Properties predicted by machine learning for known or invented materials

When tetragonal Ni9Si2Sb [#123] is calculated with ML-r2SCAN meta-GGA, the intraband plasma frequency is 2.31 eV.